## MgSc₂O₄ (#74), migration of the oxygen vacancy, ion charge: -2, path: the easiest
ML-r2SCAN+rVV10 on a learned potential's paths results
migration barrier: 0.92 eV